Estimated by a model fitted to DFT

| compound | symmetry | system | method | remark | transition level above valence band (+2/+1) [eV] |
|---|---|---|---|---|---|
| polar orthorhombic HfO2 | Pca21, #29 | Si-Fe pair (Si_{O}–Fe_{i}) | ML-HSE06 hybrid DFT | shallow levels aren't counted | 2.87 |